Predictions of a model fitted to DFT.

[ML-r²SCAN+rVV10] Na₂BaO₂ (P-3m1), neutral missing Ba atom (v(Ba)), μ_Ba at the Ba-rich limit: E_form = 7.43 eV
[ML-r2SCAN] NiCr₂S₄ (C2/m), at a temperature of 300 K: κ_lat without phonon-isotope scattering = 6.8 W/m·K
[an ML model of a dielectric-dependent hybrid + SOC] PbTiO₃/BaHfₓSn₁₋ₓO₃ (x = 0.5) interface, pseudomorphic on LSAT(001) (remark: this method failed a lab check): VBO (PbTiO₃ − BaHf₀.₅Sn₀.₅O₃) = 1.67 eV
[ML-r2SCAN] La₂VAl₃ (I4mm), (110)-oriented surface: work function Φ = 3.35 eV
[ML-r²SCAN+rVV10] C₁₇H₁₇ClN₂O (P-1): enthalpy of formation = -0.10 eV atom⁻¹
[ML-r2SCAN] YSc₆IrAu₃ (R3) (remark: without LO-TO splitting): top zone-centre optical mode = 246 cm-1
[ML-HSE06] ordered Pd₃Sn₀.₅Si₀.₅ (P4/mmm): estimated band gap = 0.00 eV
[ML-r²SCAN+rVV10] amorphous 42.7Sc2O3·28.2La2O3·29.1HfO2 (remark: a learned potential made the glass): energy of formation from the elements = -3.77 eV atom⁻¹
[ML-HSE06 + SOC] GaAs0.8125P0.1875/GaAs on InP(001) (remark: this method failed a lab check): CBO (GaAs − GaAs₀.₈₁₂₅P₀.₁₈₇₅) = -0.09 eV
[ML-r²SCAN+rVV10] (Sc4H6O4)(ScH4ON2) (C2/c): enthalpy of formation = -1.79 eV atom⁻¹
[an ML model of a dielectric-dependent hybrid + SOC] LaₓBi₁₋ₓScO₃ (x = 0.5)/YₓBi₁₋ₓScO₃ (x = 0.5) interface, pseudomorphic on SrTiO₃(001) (remark: this method failed a lab check): VBO (La₀.₅Bi₀.₅ScO₃ − Y₀.₅Bi₀.₅ScO₃) = -0.08 eV
[ML-r2SCAN] C49 hafnium digermanide, Hf–Ge antisite pair, charge: 0: swap energy ΔE_swap for two nearby atoms = 2.93 eV
[ML-r²SCAN+rVV10] La₂Ni₂Sn₃Sb (I-4m2), Sb–Sn antisite pair, charge: 0: swap energy ΔE_swap for two nearby atoms = 0.15 eV
[ML-r2SCAN] Mg3TiO2(AlO3)2 (C2/m), at 300 K: κ_lat without phonon-isotope scattering = 18.5 W/m·K
[ML-r²SCAN with HSE06's shift] amorphous Si44Zr26Na16La14 oxide (remark: a learned potential made the glass; this method failed a lab check): estimated E_Tauc = 5.79 eV
[ML-r²SCAN with HSE06 band edges] GaN(10-10) covered by HfGe₂ (remark: this method failed a lab check): n-type SBH = 0.59 eV
[ML-r2SCAN] NbNiAu (Cmcm): bulk modulus K = 198 GPa
[an ML model of a dielectric-dependent hybrid + SOC] β-(AlₓGa₁₋ₓ)₂O₃ (x = 0.375)/β-Al₁.₂₅In₀.₅Ga₀.₂₅O₃ interface, pseudomorphic on β-Al₀.₂₅In₀.₂₅Ga₁.₅O₃(−201) (remark: this method failed a lab check): CBO (β-Al₁.₂₅In₀.₅Ga₀.₂₅O₃ − β-Al₀.₇₅Ga₁.₂₅O₃) = 0.13 eV
[ML-r2SCAN] YCu₄Ge₂Ir₂ (I-4m2): bulk modulus K = 162 GPa
[ML-r2SCAN] gold, Pt in dilute solid solution: dissolution energy from the elemental solute = 0.05 eV
[an ML model of a dielectric-dependent hybrid + SOC] β-(InₓGa₁₋ₓ)₂O₃ (x = 0.125)/β-AlGaO₃ interface, pseudomorphic on β-Sc₂O₃(001) (remark: this method failed a lab check): CBO (β-AlGaO₃ − β-In₀.₂₅Ga₁.₇₅O₃) = 1.10 eV
[ML-r²SCAN+rVV10] NaCuSe (P4/nmm), Na–Se antisite pair, charge: 0: swap energy ΔE_swap for two nearby atoms = 4.01 eV
[ML-HSE06] ordered Cs₀.₅Na₂.₅As (P3m1), (11-20)-oriented surface, from the bulk band edges: ionization potential = 2.74 eV
[an ML model of the study of adsorption in HSE06 (starting from r²SCAN's structures)] Ag₇Ti (Fm-3m), (111)-oriented surface: E_ads(N) from HSE06 = -0.58 eV